Estimated by a model fitted to DFT

Pnnm CrB4(001) on Pmmn RuB2(001) / ML-estimated r2SCAN+rVV10 / ideal work of separation (W_sep): 4.73 J/m^2
orthorhombic SrSnO3(010)/cubic CaS(100) interface / ML-estimated r2SCAN+rVV10 / ideal work of separation (W_sep): 2.06 J/m^2